The numbers that follow are not calculations or measurements: all are machine-learned estimates of what the specified method would give. Some random noise has been added.

For the energy of segregation (dopant at the optimal interface site minus dopant in the semiconductor) of the Cu/Si(001) interface with a single Zn atom replacing Si (remark: an idealized interface), ML-predicted r2SCAN yields -1.9 eV.
Estimated dopant segregation energy for the Sc5Si3/Ge(001) heterointerface hosting an interstitial vanadium atom (remark: an idealized interface) (ML-predicted r2SCAN): about -3.32 eV.
The predicted segregation energy per dopant atom for the amorphous Y2O3/Si(001) interface with the Sb_Si substitutional defect (remark: an idealized interface; a learned potential made the glass), using ML-predicted r2SCAN, is 0.2 eV.
In the ML-predicted r2SCAN description of Nb at an interstitial site at the interface of Cr3Ge on Ge(111) (remark: an idealized interface), the interface segregation energy is about -3.13 eV.
The ML-predicted r2SCAN segregation energy per dopant atom for P at a site normally held by Si at the Si(001) face beneath a layer of LaCu2 (remark: an idealized interface) is -1.15 eV.
For the bulk-to-interface segregation energy for Te on a host lattice site at the plane of contact between TiAl2 and Ge(001) (remark: an idealized interface), the ML-predicted r2SCAN value is about -2.1 eV.
Using ML-predicted r2SCAN, we find that the segregation energy (best interface site versus semiconductor bulk, negative values favour pile-up) for the Pt interstitial at the buried interface of Ni3Ge-covered Si(110) (remark: an idealized interface) is -1.9 eV.
Checked the ML-predicted r2SCAN interfacial segregation energy for Zn at a site normally held by Si at the interface of Mo3Si on Si(111) (remark: an idealized interface) and got about -2.0 eV.
